// Ir₅Sn₂Mg₁₅: ML-estimated elastic constant C11 is 130 GPa
In FSnC₂ON₃, ML-estimated electron affinity EA is 3.39 electron volts.
Sample: rubidium strontium fluoride. Known ML-estimated shear modulus: 21.3 GPa.
Chapter 3 focuses on ZrHfBa₂N₄, with an ML-estimated highest phonon frequency of 764 cm⁻¹.
Using Eu₀.₀₂Lu₀.₉₈PO₄? Its ML-estimated band gap is 9.15 electron-volts.
The reference value for the ML-estimated bandgap of Co₃Al₂Ge₆O₁₈ is 3.26 electronvolts.
The material of interest, Zn₀.₂₄Mg₀.₇₆WO₄ (P2/c), has an ML-estimated forbidden gap of 4.14 eV.
Quick answer: Fe₂Ta₂O₃ has a room-temperature ML-estimated enthalpy of formation ΔH_f of -1.69 eV/atom.